{"compound": "BaLa₃Cr₃GeO₁₂", "space_group": "P2/c", "method": "ML-r2SCAN+U", "theoretical density [g/cm³]": 6.8}
{"compound": "TlInSiTeS₃", "space_group": "P2₁2₁2₁", "method": "ML-r2SCAN meta-GGA", "theoretical density [g/cm³]": 4.8}
{"compound": "Cs₂SnTe₂", "space_group": "C2/c", "method": "ML-r2SCAN+rVV10", "theoretical density [g/cm³]": 4.5}
{"compound": "Y₆GaAs₂Se₃", "space_group": "C2/m", "method": "ML-r2SCAN meta-GGA", "theoretical density [g/cm³]": 5.6}